Values estimated by a neural network (not simulated directly).

| compound | space group | method | Debye temperature [K] |
|---|---|---|---|
| RhGa2 | I4/mcm | ML-r²SCAN | 301 |
| O<sub>2</sub>NRh | Cm | ML-r2SCAN+rVV10 | 362 |